This document contains no calculations or measurements, only machine-learned estimates of what each named method would give. Some random noise has been added.

The binding energy (positive if they attract) (between neutral defects) that ML-hybrid DFT (HSE06) assigns to the ruthenium-iron pair (Ruᵢ–Feᵢ) in zinc blende Si₀.₅Ge₀.₅ (ordered alloy structure) is 0.8 eV.
Evaluating the trap binding energy (last interstitial only, all species neutral, positive if trapped) for a vacancy with four C on neighbouring lattice sites in α-germanium with the C interstitial attached with ML-hybrid DFT (HSE06) gives about 4.17 eV.
Estimated pair binding energy (neutral defects, positive = bound) for interstitial F next to interstitial Zn in zinc-blende SiGe (F-43m, an ordered alloy) (ML-hybrid DFT (HSE06)): about 0.95 eV.
Evaluating the binding energy of the added interstitial for a vacancy with one Zn on neighbouring lattice sites in diamond-cubic Ge (Fd-3m) with interstitial Zr attached (remark: all defects neutral) with ML-hybrid DFT (HSE06) gives 2.8 eV.
Q: What is the ML-hybrid DFT (HSE06) complex binding energy for neutral defects (positive if bound) for the Sc_Si–N_i complex in Si-I? A: 2.35 eV.
Our ML-hybrid DFT (HSE06) estimate of the interstitial-to-cluster binding energy for a dopant-vacancy complex of composition S4V in diamond-cubic Ge after capturing a single Cu interstitial (remark: all defects neutral) is 1.25 eV.
Next is the defect in diamond-cubic Ge made by adding the O interstitial to the dopant-decorated vacancy As2V (remark: all defects neutral), where ML-hybrid DFT (HSE06) puts the incremental interstitial binding energy at about 1.93 eV.
If you need the binding energy for neutral pair from neutral constituents (energy released on pairing) for Bi on Si's site next to interstitial Pd in zinc-blende SiGe (F-43m, an ordered alloy), ML-hybrid DFT (HSE06) gives 0.12 eV.
Density functional theory with ML-hybrid DFT (HSE06) puts the Eb (neutral defects, energy cost of separating the pair) for the Co_i–Li_i center in Si (silicon) at about 1.04 eV.
Turning to aluminum on a lattice site adjacent to platinum on a lattice site in α-Ge, the ML-hybrid DFT (HSE06) binding energy (positive if they attract) (between neutral defects) amounts to 0.4 eV.
